# Properties predicted by machine learning for known or invented materials (not calculations)

Calculations on interstitial oxygen in Ca3Al5O12 (Ia-3d, #230) with ML-r2SCAN with HSE06 band edges (remark: further charges may be stable) yield a (+1/0) level relative to the valence band maximum of 0.80 eV. Calculations on substitutional ruthenium on the tin site in chalcopyrite BeSnP2 with ML-r2SCAN with HSE06 band edges (remark: further charges may be stable) yield a (+1/0) level relative to the valence band maximum of 0.32 eV. With ML-HSE06, we obtain for Ti on Zr's site in CaZrGeO5 (P-1) (remark: further charges may be stable) a (+1/0) level relative to the valence band maximum of 0.91 eV. With ML-r2SCAN+rVV10 with HSE06 band edges, we obtain for substitutional nickel on the indium site in IST (P3m1, #156) (remark: further charges may be stable) a (+1/0) level relative to the valence band maximum of 0.01 eV. Calculations on N vacancy in Ca3TiGe23N34 (Pmna) with ML-DD-RSH-CAM (remark: further charges may be stable) yield a (+1/0) level relative to the valence band maximum of 2.63 eV. With ML-DD-RSH-CAM, we obtain for substitutional chlorine on the oxygen site in palladium selenite (C2/m, #12) (remark: further charges may be stable) a (+1/0) level relative to the valence band maximum of 2.09 eV. With ML-r2SCAN with HSE06 band edges, we obtain for interstitial Mg in Y2O3 (Pnma) (remark: further charges may be stable) a (+1/0) level relative to the valence band maximum of 4.24 eV. Calculations on substitutional phosphorus on the carbon site in Sc4C3 (I-43d, #220) with ML-HSE06 (remark: further charges may be stable) yield a (+1/0) level relative to the valence band maximum of 0.98 eV. With ML-HSE06, we obtain for a vacancy on the oxygen sublattice in RaLa6Al2Pt4O17 (I4/mmm, #139) (remark: further charges may be stable) a (+1/0) level relative to the valence band maximum of 0.98 eV. Calculations on As vacancy in Al2Zn2As2SO (Cc) with ML-HSE06 (remark: further charges may be stable) yield a (+1/0) level relative to the valence band maximum of 1.32 eV. With ML-r2SCAN+rVV10 with HSE06 band edges, we obtain for interstitial arsenic in Al2AsP (I-42d, #122) (remark: further charges may be stable) a (+1/0) level relative to the valence band maximum of 1.14 eV. With ML-DD-RSH-CAM, we obtain for N vacancy in LuGa3N4 (Cm) (remark: further charges may be stable) a (+1/0) level relative to the valence band maximum of 2.89 eV.